Compound, Method, Specific interface energy γi [J m⁻²]
"silicon(001)–palladium interface, with Ga segregated at the interface", ML-r2SCAN, -3.30
boron phosphide (001)–tantalum hemicarbide interface, ML-r2SCAN, 1.66
aluminum nitride (10-10)–chromium interface, ML-r2SCAN, 3.35
zinc sulfide (001)–antimony interface, ML-r2SCAN, 0.81